Surrogate-model predictions

Al$_2$O$_3$ (space group #12), migration of the cobalt interstitial, θ-phase, doubly positive by ML-estimated DFT (r2SCAN) → migration barrier 0.54 eV
AlLaO$_3$ (space group #167), migration of the tin interstitial, rhombohedral, doubly positive by ML-DFT (r2SCAN) → migration barrier 1.49 eV
ZnS (space group F-43m), Hf migration by the vacancy mechanism, zinc-blende, on Zn's site, paired with a vacancy of Zn, charge 0 by ML-estimated hybrid DFT (HSE06) → migration barrier 1.61 eV
GaN (space group P63mc), Fe migration by the interstitial mechanism, wurtzite, charge +3 by estimated DFT (r2SCAN) → migration barrier 1.55 eV
Ga$_2$O$_3$ (space group #12), migration of the palladium interstitial, β-phase, net charge 0 by ML-hybrid DFT (HSE06) → migration barrier 0.3 eV
Cu$_2$O (space group #224), migration of the hafnium interstitial, cuprite, net charge +4 by ML-DFT (r2SCAN) → migration barrier 1.28 eV
C (space group #227), V$_{\mathrm{C}}$-mediated Li$_{\mathrm{C}}$ diffusion, diamond-cubic, singly positive by estimated DFT (r2SCAN) → migration barrier 6.59 eV
LiO$_3$Ta (space group #161), migration of the hydrogen interstitial, rhombohedral, singly negative by ML-predicted hybrid DFT (HSE06) → migration barrier 0.92 eV